Estimated by a model fitted to DFT

When Ge on Ga's site next to interstitial Na in wurtzite GaN [P63mc] is calculated with ML-HSE06, the pair binding energy for a Fermi level at mid-gap is -0.47 eV.
When a complex of Al at a site normally held by Ge and an interstitial F atom at nearest-neighbour separation in rutile GeO2 is calculated with surrogate HSE06, the association energy for Al_Ge(-1) + F_i(-1) → Al_Ge–F_i(-2) is -0.18 eV.
When N_i with charge +3 in monoclinic HfO2 is calculated with surrogate HSE06, the kinetic barrier to long-range diffusion is 1.93 eV.
When an interstitial In atom adjacent to an interstitial F atom in cubic In2O3 is calculated with ML-HSE06, the complex binding energy with E_F at the host's own trapped hole's level is 0.5 eV.
When C on B's site next to Ca on B's site in h-BN [P63/mmc] is calculated with estimated HSE06 (remark: shallow levels aren't counted), the location of ε(0/-1) above the valence band edge is 4.9 eV.
We ran surrogate HSE06 on S on O's site next to interstitial Mn in tetragonal SnO (remark: shallow levels aren't counted) and found that its transition level above valence band (+2/+1) is 0.4 eV.
When a vacancy on the sulfur site beside tin substituting for molybdenum in bulk 2H-MoS2 is calculated with estimated HSE06 (remark: shallow levels aren't counted), the transition level above valence band (-1/-2) is 0.77 eV.
We ran estimated HSE06 on As on Si's site next to Te on O's site in α-quartz SiO2 (remark: shallow levels aren't counted) and found that its thermodynamic charge transition level (+1/-1) from the valence band is 4.37 eV.
We ran ML-HSE06 on the nearest-neighbour configuration of Zr occupying one Ga site and a single N interstitial in monoclinic Ga2O3 and found that its association energy for Zr_Ga(+1) + N_i(0) → Zr_Ga–N_i(+1) is 0.18 eV.
When Cl on the C site paired with O substituting for Si in 4H-SiC is calculated with ML-predicted HSE06 (remark: shallow levels aren't counted), the ε(+3/+2) referenced to the valence band edge is 1.17 eV.
When Ba on Y's site next to Ba on Y's site in cubic Y2O3 is calculated with estimated HSE06 (remark: shallow levels aren't counted), the transition level below conduction band (-1/-2) is 4.5 eV.
We ran estimated HSE06 on substitutional Hf on the Al sublattice next to a Li_i interstitial in α-Al2O3 and found that its binding energy for all-neutral constituents is 2.24 eV.